ML estimates for possibly hypothetical materials.

Task: estimate the ML-PBEsol + SOC result for Pd3Rh3V2 (Pmmm).
Answer: electrical resistivity at 300 K 23.2 μΩ cm

Task: estimate the ML-r2SCAN+rVV10 with HSE06 band edges result for 1L tin diselenide/cobalt (10-10) (remark: this method failed a lab check).
Answer: n-type Schottky barrier 0.33 eV

Task: estimate the ML-r2SCAN meta-GGA result for Y solute in Ag at 850 K.
Answer: free energy of solute segregation to grain boundaries -0.37 eV

Q: What does ML-r2SCAN with HSE06 band edges give for vanadium dihydride on AlGaAs2 (001) (remark: this method failed a lab check)?
A: The n-type Schottky barrier is 0.79 eV.

Q: What does ML-GW (G₀W₀@r2SCAN) give for Ce6Si4S16ICl (P21/c)?
A: The predicted E_g is 2.91 eV.

Q: What does ML-r2SCAN+rVV10 give for Cs3O4 (P-1)?
A: The bulk modulus B_0 is 20.2 GPa.

Task: estimate the ML-r2SCAN meta-GGA result for Hf2MnCaSe6 (P312).
Answer: electronic dielectric constant 7.88

Q: What does ML-r2SCANh give for AgNa3H2I2 (Immm)?
A: The electronic dielectric constant is 3.47.

Q: What does ML-r2SCAN+U give for Gd4Ni3ZnO10 (P1)?
A: The bulk modulus B_0 is 155 GPa.

Task: estimate the ML-HSE06 hybrid DFT result for C12H9Cl4NO (P-1).
Answer: predicted E_g 4.10 eV

Q: What does ML-HSE06 hybrid DFT give for TlI2F (C2/m)?
A: The predicted E_g is 1.92 eV.

Q: What does ML-r2SCAN with HSE06's shift give for a-Ag29Se40Te31 (remark: a learned potential made the glass; this method failed a lab check)?
A: The predicted E_Tauc is 0.48 eV.